Estimates, from a fitted model

Table. ML-estimated thermal conductivity [W/(cm K)].
YNiAs = 0.09
Bi2Mn2Eu = 0.034
Ag2MnI4 = 0.0036
C0.99Si0.01O2 = 0.055
NdOSbSe2 = 0.015
InKAs2O7 (C2/c) = 0.029
LiBr0.8F0.2 = 0.014
Zn2TaNd5O12 = 0.015